Q: What does ML-DFT-r2SCAN give for a Na6Pb2Pt(0001) slab in R-3m?
A: The work function is 2.5 eV.